Properties predicted by machine learning for known or invented materials

Calculations on the Ga0.375In0.625P/Cd0.125Mg0.875S0.4375Se0.5625 heterojunction grown on InP(110) with ML-HSE06+SOC (remark: this method failed a lab check) yield a valence band discontinuity ΔEv (positive if higher in In0.625Ga0.375P) of 1.5 eV.

Calculations on the Ga0.8125Al0.1875As/Ge heterojunction grown on ZnTe(001) with ML-HSE06+SOC (remark: this method failed a lab check) yield a valence band discontinuity ΔEv (positive if higher in Al0.1875Ga0.8125As) of -0.5 eV.

Calculations on the In0.6875Al0.1875Ga0.125As/GaAs heterojunction grown on InAs(001) with ML-HSE06+SOC (remark: this method failed a lab check) yield a valence band discontinuity ΔEv (positive if higher in In0.6875Al0.1875Ga0.125As) of -0.3 eV.

With ML-HSE06+SOC, we obtain for the Al0.625Ga0.375As0.0625Sb0.9375/Cd0.9375Zn0.0625Se heterojunction grown on GaSb(001) (remark: this method failed a lab check) a valence band discontinuity ΔEv (positive if higher in Al0.625Ga0.375As0.0625Sb0.9375) of 1.2 eV.